# Neural-network predictions for known or invented materials (not calculations)

Calculations on In0.4375Ga0.5625As/ZnS0.1875Se0.8125, pseudomorphic on ZnSe0.9375Te0.0625(001) with ML-HSE06+SOC (remark: this method failed a lab check) yield a conduction-band edge of the second layer above that of the first layer of 0.51 eV.

Calculations on In0.25Ga0.75As0.1875Sb0.8125/In0.5Al0.5As0.625Sb0.375, pseudomorphic on InP(001) with ML-HSE06+SOC (remark: this method failed a lab check) yield a conduction-band edge of the second layer above that of the first layer of 0.08 eV.